A fitted model's guesses for possibly hypothetical materials (not calculations):

| Crystal | Symmetry | Case | Functional | Remark | Defect formation energy at mid-gap [eV] |
|---|---|---|---|---|---|
| Sb3Al5O12 | Ia-3d, #230 | Al-site vacancy, optimal growth conditions for forming the defect | ML-r2SCAN with HSE06 band edges | further charges may be stable | 0.0 |